Estimates, from a fitted model

For each compound: ML-estimated lattice thermal conductivity [W m⁻¹ K⁻¹]; ML-estimated bulk modulus [GPa]; ML-estimated average atomic volume [Å³]
GdCo0.6Be1.4: 9.1 79 16.12
Ag2GeHgTe4: 0.400 42 30.8
Yb0.94Fe4Sb7.242V4.828: 2.69 100 18.29
Hf3LaPb: 3.70 80 25.4
Sn0.8O0.2Sb2Te4: 0.53 34 31.2
As8K10Zn3Zr2: 0.86 23 29.9
GeRh2Yb: 6.2 160 15.76
EuCd1.98Zn0.02Sb2: 1.28 41 29.6
AsKNa2: 0.93 24 26.2
Sb2Sn2Te5: 0.52 35 32.0
InRu2W: 6.3 250 15.39
RuB0.29Sb2Te0.71: 1.83 100 22.5
Ca5Ga2Sb6: 1.20 44 28.9
Mg3Sb1.83Bi0.17: 0.88 40 26.4
HoRbS4: 2.56 44 24.6
CoSn3Sb3: 1.88 64 25.0
CuIn0.9Al0.1Te2: 3.83 44 29.3
Yb0.94Ru3.92Fe0.08Sb12.07: 1.43 100 23.2
orthorhombic Ag2MgTe2 (Pnma, no. 62): 0.357 46 25.3
RuSb2Te0.9Yb0.1: 1.34 79 24.0
Eu0.047Yb0.893Fe4Sb12.07: 1.23 90 22.2
Ca3GaSb3: 1.29 41 29.4
CuErSe2: 1.49 59 23.0
AuNSb6: 0.79 50 26.5